Machine-learning estimates, not calculations

[ML-estimated r2SCAN+rVV10] tetragonal CoPt(101)/cubic HoTl(100) interface: work of separation = 3.86 J/m²
[ML-estimated r2SCAN+rVV10] orthorhombic titanium monosilicide (110)/α-CdP2(110) interface (remark: this method failed a lab check: work of separation): work of separation = 1.45 J/m²
[ML-estimated r2SCAN+rVV10] tetragonal cobalt distannide (100)/cubic beryllium sulfide (110) interface (remark: this method failed a lab check: work of separation): work of separation = 0.37 J/m²
[ML-estimated r2SCAN+rVV10] hexagonal niobium disilicide (0001)/L12 trinickel silicide (110) interface: work of separation = 4.93 J/m²
[ML-estimated r2SCAN+rVV10] hexagonal tungsten carbide (10-10)/hexagonal Al5C3N(0001) interface (remark: this method failed a lab check: work of separation): work of separation = 1.51 J/m²
[ML-estimated r2SCAN+rVV10] CsCl-type HoHg(111)/half-Heusler YNiSb(110) interface (remark: this method failed a lab check: work of separation): work of separation = 2.18 J/m²
[ML-estimated r2SCAN+rVV10] hexagonal copper aluminum oxide (10-10)/orthorhombic Sr3Sn2O7(100) interface: work of separation = 0.56 J/m²
[ML-estimated r2SCAN+rVV10] β-TeO3(0001)/trigonal hafnium diselenide (0001) interface: work of separation = 1.16 J/m²
[ML-estimated r2SCAN+rVV10] orthorhombic BaPd(010)/fluorite-type nickel disilicide (110) interface: work of separation = 1.26 J/m²
[ML-estimated r2SCAN+rVV10] P63/mcm Zr5Si3(0001) on P4/mmm FePt(001): work of separation = 4.41 J/m²
[ML-estimated r2SCAN+rVV10] F-43m CuI(110) on I-42d CuInSe2(101): work of separation = 0.22 J/m²
[ML-estimated r2SCAN+rVV10] bcc tantalum(110)/orthorhombic Zr3AlN(001) interface: work of separation = 3.68 J/m²
[ML-estimated r2SCAN+rVV10] Im-3m Cs(100) on Fm-3m SrSe(100) (remark: this method failed a lab check: work of separation): work of separation = 0.24 J/m²
[ML-estimated r2SCAN+rVV10] cadmium(0001) deposited on zirconium nitride (001) (remark: this method has passed no lab check, and failed one on pairs that react): work of separation = 1.34 J/m²
[ML-estimated r2SCAN+rVV10] cubic YMg(100)/hexagonal PtSn(10-10) interface: work of separation = 2.46 J/m²
[ML-estimated r2SCAN+rVV10] rhombohedral PdCoO2(01-12)/stannite Cu2CdSnTe4(103) interface (remark: this method failed a lab check: work of separation): work of separation = 0.85 J/m²
[ML-estimated r2SCAN+rVV10] P63/mmc BN(0001) on P4bm Ba2TiSi2O8(100): work of separation = 0.31 J/m²
[ML-estimated r2SCAN+rVV10] tetragonal trinickel phosphide (110)/cubic ruthenium aluminide (100) interface: work of separation = 4.65 J/m²
[ML-estimated r2SCAN+rVV10] rhombohedral sodium bifluoride (01-12)/tetragonal AlInAs2(100) [zincblende (110)] interface: work of separation = 0.58 J/m²
[ML-estimated r2SCAN+rVV10] 6H SiC(0001)B on P63mc AlN(0001)B: work of separation = 3.5 J/m²
[ML-estimated r2SCAN+rVV10] orthorhombic potassium aurate (010)/rhombohedral LaCuO2(01-12) interface: work of separation = 0.54 J/m²
[ML-estimated r2SCAN+rVV10] zirconium(0001) deposited on tungsten monoboride (112) (remark: this method has passed no lab check, and failed one on pairs that react): work of separation = 4.57 J/m²
[ML-estimated r2SCAN+rVV10] tetragonal tungsten disilicide (101)/tetragonal germanium dioxide (110) interface (remark: this method failed a lab check: work of separation): work of separation = 1.21 J/m²
[ML-estimated r2SCAN+rVV10] hexagonal ruthenium(0001)/tetragonal InGaP2(001) [zincblende (100)] interface (remark: this method failed a lab check: work of separation): work of separation = 3.04 J/m²